Estimated by a model fitted to DFT

| crystal | method | remark | interfacial work of separation [J/m2] |
|---|---|---|---|
| LaLuO3(100) [Pnma] on a CdS(100) [F-43m] substrate | ML-r2SCAN+rVV10 | - | 0.8 |
| Fm-3m Au(110) on P21/c Bi2O3(010) | ML-r2SCAN+rVV10 | this method failed a lab check: work of separation | 0.68 |
| Fm-3m Ir(111) on Fm-3m Pb(111) | ML-r2SCAN+rVV10 | - | 2.88 |
| HfTe5(021) [Cmcm] on a Re(10-11) [P6_3/mmc] substrate | ML-r2SCAN+rVV10 | - | 2.63 |
| Pt(111) on ZrO2(100) (polar orthorhombic hafnia structure) | ML-r2SCAN+rVV10 | this method failed a lab check: a work of adhesion's change between two substrates | 1.44 |
| YbIn(100) [Pm-3m] on a WC(11-20) [P-6m2] substrate | ML-r2SCAN+rVV10 | - | 2.68 |
| Hf(10-10) [P6_3/mmc] on a C(100) [Fd-3m] substrate | ML-r2SCAN+rVV10 | this method failed a lab check: work of separation | 5.06 |
| Cu(111) on SrVO3(110) (cubic perovskite structure) | ML-r2SCAN+rVV10 | this method has passed no lab check, and failed one on pairs that react | 1.09 |
| I-42m Cu2CdGeSe4(001) on Pnma LaLuO3(100) | ML-r2SCAN+rVV10 | - | 0.76 |
| P-3m1 BaMg2As2(10-11) on P63mc GaN(10-10) | ML-r2SCAN+rVV10 | - | 0.97 |
| Pm-3m Po(100) on Pnma Sr3GeO(010) | ML-r2SCAN+rVV10 | this method failed a lab check: work of separation | 0.99 |
| CuMnAs(001) [P4/nmm] on a TiO2(110) [P4_2/mnm] substrate | ML-r2SCAN+rVV10 | this method failed a lab check: work of separation | 1.26 |
| ScPt3(111) [Pm-3m] on a Co2MnGe(110) [Fm-3m] substrate | ML-r2SCAN+rVV10 | - | 3.87 |
| AgInSe2(101) [I-42d] on a Ba2ZrO4(110) [I4/mmm] substrate | ML-r2SCAN+rVV10 | - | 1.11 |
| Li(110) [Im-3m] on a Cr2AlC(0001) [P6_3/mmc] substrate | ML-r2SCAN+rVV10 | - | 2.2 |
| Al3Sc(111) on polar orthorhombic hafnia-structured ZrO2(110) | ML-r2SCAN+rVV10 | this method failed a lab check: a work of adhesion's change between two substrates | 1.54 |
| HfN(100) [Fm-3m] on a WN(10-10) [P-6m2] substrate | ML-r2SCAN+rVV10 | - | 2.76 |
| TaSb2(10-1) [C2/m] on a SrMg2Bi2(10-11) [P-3m1] substrate | ML-r2SCAN+rVV10 | this method failed a lab check: work of separation | 0.61 |
| Sb(0001) [R-3m] on a ScAs(100) [Fm-3m] substrate | ML-r2SCAN+rVV10 | - | 0.63 |
| TiRu(100) [Pm-3m] on a Ta2O5(110) [C2/c] substrate | ML-r2SCAN+rVV10 | this method failed a lab check: work of separation | 2.77 |
| NiB(010) [Cmcm] on a LuPO4(110) [I4_1/amd] substrate | ML-r2SCAN+rVV10 | this method failed a lab check: work of separation | 0.52 |
| ScPt3(110) [Pm-3m] on a Pt2Ge3(001) [Pnma] substrate | ML-r2SCAN+rVV10 | - | 3.37 |
| TmOI(001) [P4/nmm] on a Ba3As2O8(01-12) [R-3m] substrate | ML-r2SCAN+rVV10 | - | 0.26 |
| Cu(110) [Fm-3m] on a Te(10-10) [P3_121] substrate | ML-r2SCAN+rVV10 | this method failed a lab check: work of separation | 1.79 |
| La2O3(110) [Ia-3] on a ZnSe(110) [F-43m] substrate | ML-r2SCAN+rVV10 | - | 1.19 |
| Nb(100) [Im-3m] on a ThO2(111) [Fm-3m] substrate | ML-r2SCAN+rVV10 | this method failed a lab check: work of separation | 1.93 |
| Fm-3m TiN(100) on Pm-3m TbZn(110) | ML-r2SCAN+rVV10 | - | 2.03 |
| NbB(111) [Cmcm] on a LiPb(01-12) [R-3m] substrate | ML-r2SCAN+rVV10 | - | 1.87 |
| LaSb(100) [Fm-3m] on a Fe(100) [Im-3m] substrate | ML-r2SCAN+rVV10 | - | 1.85 |
| TmAu(111) [Pm-3m] on an Ir(111) [Fm-3m] substrate | ML-r2SCAN+rVV10 | - | 3.85 |
| Rh(110) [Fm-3m] on a Hf3Ge2(111) [P4/mbm] substrate | ML-r2SCAN+rVV10 | - | 5.35 |
| P63/mmc Zr3Al3C5(0001) on P-6m2 MoP(0001) | ML-r2SCAN+rVV10 | - | 5.26 |